Estimated by a model fitted to DFT

1. α-quartz SiO2 in P3221, Sr on Si's site next to interstitial K: surrogate hybrid DFT (HSE06) complex binding energy (energy cost of separating the pair) for Sr_Si′′ + K_i• -> (Sr_Si-K_i)′ 2.72 eV